These calculated values have been blurred a little, so none is exact.

The approximate r2SCAN shift of the band offsets (AlAs less GaAs) for Bi replacing As at the interface between AlAs and the GaAs(001) substrate (2D concentration of 1.56×10¹⁴ atoms per cm²) is about 0.02 eV.
Note on Sn in place of Ge or Si at the interface of Ge on Si0.25Ge0.75(001) (0.79×10¹⁴ per cm²) (remark: the alloy is an ordered stand-in): shift of the band offsets (Ge less Si0.25Ge0.75) with approximate r2SCAN is 0.00 eV.
Based on approximate r2SCAN, the shift of the band offsets (In0.5Al0.5As less InP) for interfacial B occupying Al or In lattice sites in the In0.5Al0.5As/InP(001) heterostructure (2D concentration of 1.43×10¹⁴ atoms per cm²) is estimated at about -0.01 eV.
The shift of the band offsets (Ge less Si0.25Ge0.75) for Ge on (001)-oriented Si0.25Ge0.75 with Pb occupying Ge or Si lattice sites at the interface (2D concentration of 0.79×10¹⁴ atoms per cm²) (remark: the alloy is an ordered stand-in), according to approximate r2SCAN, is about 0.0 eV.
The approximate r2SCAN result for the shift of the band offsets (Si0.5Ge0.5 less Si) of O in an interfacial interstitial site of the Si0.5Ge0.5/Si(110) heterostructure (2D concentration of 0.6×10¹⁴ atoms per cm²) (remark: the alloy is an ordered stand-in) is about -0.01 eV.
Approximate r2SCAN shift of the band offsets (In0.5Ga0.5As less InP) for B in place of Ga or In at the interface of In0.5Ga0.5As on InP(001) (0.72×10¹⁴ per cm²): 0.0 eV.
Based on approximate r2SCAN, the shift of the band offsets (In0.5Ga0.5P less GaAs) for interfacial Al occupying Ga or In lattice sites in the In0.5Ga0.5P/GaAs(001) heterostructure (2D concentration of 1.56×10¹⁴ atoms per cm²) is estimated at 0.0 eV.
For the shift of the band offsets (Si less Si0.75Ge0.25) for Pb in place of Ge or Si at the interface of Si on Si0.75Ge0.25(001) (0.83×10¹⁴ per cm²) (remark: the alloy is an ordered stand-in), the approximate r2SCAN value is 0.00 eV.
Next is Si_Ge at the GaAs/Ge(110) heterointerface (2D concentration of 1.46×10¹⁴ atoms per cm²), where approximate HSE06 puts the shift of the band offsets (GaAs less Ge) at -0.01 eV.
